Approximate values from a learned model for known or invented materials (not first-principles results)

Ba4Hf5Pb6O20 (space group Aea2); ML-HSEsol; estimated E_gap 3.4 eV
Ge3SnSe2S2 (space group P4/mmm); ML-HSE06; estimated E_gap 0.0 eV
La3Sn3Hg2Te4 (space group C2); ML-HSE06; estimated E_gap 0.0 eV
MgSiO2(TeO3) (space group R-3); ML-HSE06; estimated E_gap 5.0 eV